These calculated values have been blurred a little, so none is exact

At the approximate HSE06 level, the Y_Hf-V_O complex in monoclinic HfO2 shows a binding energy of the complex formed via Y_Hf(-1) + v_O(0) → Y_Hf–v_O(-1) of 0.53 eV.
According to approximate HSE06, a nearest-neighbor pair of substitutional S on the N sublattice and a Li_Ga substitution in wurtzite GaN has an energy lowering upon pairing, Li_Ga(-1) + S_N(+1) → Li_Ga–S_N(0) of 1.52 eV.